Surrogate-model predictions

ML-HSE06 hybrid DFT predicts that a defect pair of interstitial beryllium and an oxygen interstitial in ordered Hf₀.₅Zr₀.₅O₂ [Pc] (atomically ordered alloy) has a binding energy (positive if they attract) (Be_i(-2) + O_i(-2) → Be_i–O_i(-4)) of 0.17 eV.
ML-HSE06 hybrid DFT predicts that a defect pair of arsenic replacing oxygen and strontium replacing silicon in α-quartz silicon dioxide [P3₂21] has a binding energy (positive if they attract) (between neutral defects) of 5.17 eV.
ML-predicted HSE06 hybrid DFT predicts that a defect pair of carbon replacing oxygen and rhenium replacing aluminum in θ-aluminium oxide has a binding energy (positive if they attract) (C_O(+2) + Re_Al(+2) → C_O–Re_Al(+4)) of -1.08 eV.
ML-HSE06 hybrid DFT gives a defect pair of a substitutional aluminum impurity and interstitial nickel in diamond-cubic germanium a binding energy (positive if they attract) (Fermi level at the valence band's top) of 0.46 eV.
surrogate HSE06 hybrid DFT predicts that a defect pair of tin replacing titanium and yttrium replacing titanium in anatase titania has a binding energy (positive if they attract) (Sn_Ti(0) + Y_Ti(-1) → Sn_Ti–Y_Ti(-1)) of -0.06 eV.
surrogate HSE06 hybrid DFT predicts that B on La's site next to a vacancy of O in hexagonal La2O3 [P-3m1] has a binding energy (positive if they attract) (B_La(0) + v_O(+1) → B_La–v_O(+1)) of 0.47 eV.
ML-estimated HSE06 hybrid DFT predicts that a defect pair of a missing oxygen atom and interstitial cobalt in InGaZnO₄ (IGZO) [P2/m] (atomically ordered alloy) has a binding energy (positive if they attract) (v_O(+2) + Co_i(+3) → v_O–Co_i(+5)) of -1.33 eV.
ML-predicted HSE06 hybrid DFT predicts that a defect pair of beryllium replacing gallium and niobium replacing gallium in monoclinic gallia has a binding energy (positive if they attract) (Be_Ga(-1) + Nb_Ga(+2) → Be_Ga–Nb_Ga(+1)) of 1.11 eV.
ML-HSE06 hybrid DFT gives a defect pair of lithium replacing germanium and phosphorus replacing germanium in rutile germanium oxide a binding energy (positive if they attract) (Li_Ge(-1) + P_Ge(+1) → Li_Ge–P_Ge(0)) of 1.19 eV.
ML-HSE06 hybrid DFT predicts that a defect pair of aluminum replacing magnesium and arsenic replacing magnesium in B1 magnesia has a binding energy (positive if they attract) (Al_Mg(+1) + As_Mg(+3) → Al_Mg–As_Mg(+4)) of -0.91 eV.
estimated HSE06 hybrid DFT predicts that a defect pair of tin replacing boron and interstitial fluorine in c-boron nitride has a binding energy (positive if they attract) (Sn_B(+1) + F_i(0) → Sn_B–F_i(+1)) of 0.75 eV.
estimated HSE06 hybrid DFT gives a defect pair of a substitutional tellurium impurity and a vacancy in diamond (carbon) a binding energy (positive if they attract) (Te_C(+1) + v_C(-1) → Te_C–v_C(0)) of 10.52 eV.
ML-HSE06 hybrid DFT gives a defect pair of a substitutional tellurium impurity and interstitial cobalt in diamond cubic silicon a binding energy (positive if they attract) (Te_Si(+2) + Co_i(+1) → Te_Si–Co_i(+3)) of -0.83 eV.
ML-HSE06 hybrid DFT predicts that a defect pair of arsenic replacing carbon and sulfur replacing carbon in 4H-silicon carbide has a binding energy (positive if they attract) (Fermi level at the valence band's top) of -0.89 eV.
ML-predicted HSE06 hybrid DFT predicts that a defect pair of interstitial iron and interstitial nickel in wurtzite gallium(III) nitride has a binding energy (positive if they attract) (between neutral defects) of 0.41 eV.
surrogate HSE06 hybrid DFT gives a defect pair of silicon replacing oxygen and interstitial nitrogen in monoclinic hafnium dioxide [P2₁/c] a binding energy (positive if they attract) (Si_O(+6) + N_i(+2) → Si_O–N_i(+8)) of -1.59 eV.
ML-HSE06 hybrid DFT gives a defect pair of aluminum replacing yttrium and carbon replacing yttrium in bixbyite yttrium(III) oxide a binding energy (positive if they attract) (Al_Y(-1) + C_Y(-4) → Al_Y–C_Y(-5)) of 0.62 eV.
ML-predicted HSE06 hybrid DFT predicts that a defect pair of fluorine replacing antimony and molybdenum replacing gallium in zincblende gallium antimonide has a binding energy (positive if they attract) (Fermi level at the valence band's top) of 0.2 eV.
ML-HSE06 hybrid DFT predicts that a defect pair of beryllium replacing indium and interstitial manganese in bixbyite indium sesquioxide [Ia3̄] has a binding energy (positive if they attract) (Fermi level at the host's own trapped hole's level) of 1.08 eV.
ML-HSE06 hybrid DFT predicts that a defect pair of bromine replacing arsenic and indium replacing boron in cubic boron arsenide has a binding energy (positive if they attract) (Br_As(0) + In_B(0) → Br_As–In_B(0)) of 0.56 eV.
ML-HSE06 hybrid DFT gives a defect pair of vanadium replacing silicon and interstitial hydrogen in zincblende Si₀.₅Ge₀.₅ (atomically ordered alloy) a binding energy (positive if they attract) (Fermi level at the valence band's top) of 0.3 eV.
ML-estimated HSE06 hybrid DFT predicts that a defect pair of sodium replacing beryllium and interstitial chlorine in wurtzite beryllia [P6₃mc] has a binding energy (positive if they attract) (between neutral defects) of 5.38 eV.
ML-estimated HSE06 hybrid DFT gives a defect pair of lithium replacing silicon and zirconium replacing silicon in beta-silicon nitride [P6₃/m] a binding energy (positive if they attract) (between neutral defects) of 0.67 eV.
ML-predicted HSE06 hybrid DFT predicts that a defect pair of copper replacing molybdenum and a missing molybdenum atom in 2H-molybdenum(IV) sulfide has a binding energy (positive if they attract) (Cu_Mo(0) + v_Mo(-1) → Cu_Mo–v_Mo(-1)) of 1.65 eV.
ML-estimated HSE06 hybrid DFT predicts that As on Zn's site next to Y on Zn's site in wurtzite ZnO [P63mc] has a binding energy (positive if they attract) (Fermi level at the valence band's top) of -1.33 eV.
surrogate HSE06 hybrid DFT gives a defect pair of lutetium replacing zirconium and tungsten replacing zirconium in monoclinic zirconium oxide [P2₁/c] a binding energy (positive if they attract) (Lu_Zr(-1) + W_Zr(+2) → Lu_Zr–W_Zr(+1)) of 0.56 eV.
estimated HSE06 hybrid DFT predicts that a vacancy of Ga next to interstitial vanadium (V, which isn't a vacancy) in zinc-blende GaP [F-43m] has a binding energy (positive if they attract) (v_Ga(-2) + vanadium_i(+1) → v_Ga–vanadium_i(-1)) of 2.93 eV.
ML-HSE06 hybrid DFT predicts that a defect pair of zirconium replacing tin and interstitial nitrogen in tetragonal rutile stannic oxide has a binding energy (positive if they attract) (Fermi level at mid-gap) of 0.52 eV.
estimated HSE06 hybrid DFT predicts that Si on As's site next to interstitial C in zinc-blende GaAs [F-43m] has a binding energy (positive if they attract) (Si_As(-1) + C_i(+1) → Si_As–C_i(0)) of 0.95 eV.
ML-estimated HSE06 hybrid DFT predicts that a defect pair of boron replacing cerium and interstitial copper in ceria (cerium(IV) oxide) [Fm3̄m] has a binding energy (positive if they attract) (B_Ce(+1) + Cu_i(+2) → B_Ce–Cu_i(+3)) of 1.38 eV.
surrogate HSE06 hybrid DFT gives Fe on In's site next to Zn on In's site in zinc-blende InP [F-43m] a binding energy (positive if they attract) (between neutral defects) of 0.22 eV.